crystal & symmetry & case & functional & result \\
\hline
triclinic Lu7Bi2Sb7O31 & P-1 & (112) slab & an ML model of the study of adsorption in HSE06+D4 (starting from r2SCAN's structures) & adsorption energy of H2O by HSE06+D4 -1.41 eV \\
orthorhombic TiCuSi & Pnma & (121) slab & an ML model of the study of adsorption in HSE06 (starting from r2SCAN+rVV10's structures) & adsorption energy of S by HSE06 -2.31 eV \\
BaHf6N8 & P2/m & (101) surface & ML-DFT (r2SCAN) & adsorption energy of F by r2SCAN -2.60 eV \\
Sc3GaN & Cmcm & (041) surface & an ML model of the study of adsorption in HSE06 (starting from r2SCAN's structures) & adsorption energy of H by HSE06 -1.29 eV \\
monoclinic Pt3Bi2S2 & C2/m & (001) slab & ML-DFT (r2SCAN) & adsorption energy of H by r2SCAN 0.20 eV \\
hexagonal MoZr3 & P6_3/mmc & (0001) slab & an ML model of the study of adsorption in HSE06 (starting from r2SCAN's structures) & adsorption energy of OH by HSE06 -2.34 eV \\
tetragonal Hf3Nb3Ag2Se12 & P4_2/mcm & (100) slab & ML-RPBE & adsorption energy of CO by RPBE -0.73 eV \\
rhombohedral SrNi2P & R-3m & (10-14) slab & ML-RPBE & adsorption energy of CO by RPBE -1.66 eV \\
Al2TiTe & P63/mmc & (10-10) surface & ML-RPBE & adsorption energy of H by RPBE -0.25 eV \\
hexagonal Ta2SnB & P6_3/mmc & (11-28) slab & ML-RPBE & adsorption energy of O by RPBE -1.93 eV \\
orthorhombic In2GeO2 & Immm & (130) slab & ML-RPBE & adsorption energy of N by RPBE 1.07 eV \\
tetragonal TmCrAs2 & P4/nmm & (001) slab & ML-DFT (r2SCAN) & adsorption energy of OOH by r2SCAN 2.18 eV \\
SrLaSi4N7 & P1 & (001) surface & ML-RPBE & adsorption energy of C by RPBE 3.47 eV \\
monoclinic CaFe4O7 & C2/c & (10-1) slab & an ML model of the study of adsorption in HSE06+D4 (starting from r2SCAN's structures) & adsorption energy of CO by HSE06+D4 -0.64 eV \\
CoIrAsO6 & P-31c & (20-21) surface & ML-RPBE & adsorption energy of C by RPBE 3.15 eV \\
tetragonal CaSiP2 & P4_12_12 & (100) slab & ML-DFT (r2SCAN) & adsorption energy of O by r2SCAN -0.95 eV \\